Estimated by a model fitted to DFT

Formula & Symmetry & System & Functional & Remark & Result \\
\hline
2H-MoS2 & - & Ba_{Mo}–Be_{Mo} complex & ML-hybrid DFT (HSE06) & - & binding energy of the complex (Ba_{Mo}[−1] + Be_{Mo}[−2] → (Ba_{Mo}-Be_{Mo})[−3], positive = bound) 0.97 eV \\
α-quartz GeO2 & P3_121, No. 152 & Sb_{Ge}–Ni_{i} complex & ML-predicted hybrid DFT (HSE06) & - & binding energy of the complex (neutral pair from neutral constituents, positive = bound) 0.53 eV \\
rutile SnO2 & - & C_{O}–Cl_{i} complex & ML-predicted hybrid DFT (HSE06) & shallow levels aren't counted & (+5/+3) thermodynamic transition level above the valence band edge 1.06 eV \\
wurtzite AlN & P63mc & Hf on Al's site next to Ta on Al's site & ML-predicted hybrid DFT (HSE06) & - & binding energy of the complex (Hf_{Al}[+1] + Ta_{Al}[+1] → (Hf_{Al}-Ta_{Al})[+2], positive = bound) -0.19 eV \\
alpha-Al2O3 & R-3c & Re on Al's site next to interstitial Be & ML-hybrid DFT (HSE06) & shallow levels aren't counted & (+2/+1) thermodynamic transition level above the valence band edge 5.26 eV \\
tetragonal SrTiO3 & I4/mcm & Al on Ti's site next to C on Sr's site & ML-estimated hybrid DFT (HSE06) & shallow levels aren't counted & (−1/−3) thermodynamic transition level above the valence band edge 3.22 eV \\
quartz (SiO2) & P3_221, No. 154 & Sr_{Si}–Li_{i} complex & ML-hybrid DFT (HSE06) & shallow levels aren't counted & (+1/0) thermodynamic transition level above the valence band edge 1.55 eV \\
ZrO2 & P2_1/c, No. 14 & vacancy-mediated Te diffusion on the O sublattice, monoclinic, net charge 0 & estimated DFT (r2SCAN) & - & migration barrier 3.04 eV \\
C & Fd-3m, No. 227 & vacancy-mediated Ga diffusion on the C sublattice, diamond-cubic, singly positive & estimated DFT (r2SCAN) & - & migration barrier 9.38 eV \\
alpha-Ge & - & In_{Ge}–Zn_{Ge} complex & ML-predicted hybrid DFT (HSE06) & shallow levels aren't counted & (−1/−2) thermodynamic transition level above the valence band edge 0.33 eV \\
MgO & Fm-3m & Al on Mg's site next to interstitial Ni & ML-hybrid DFT (HSE06) & - & binding energy of the complex (Al_{Mg}[+1] + Ni_{i}[0] + 2 e⁻ → (Al_{Mg}-Ni_{i})[−1], positive = bound) 0.55 eV \\
h-BN & P63/mmc & La on B's site next to a vacancy of B & estimated hybrid DFT (HSE06) & - & binding energy of the complex (Fermi energy at the conduction band edge, positive = bound) 2.22 eV \\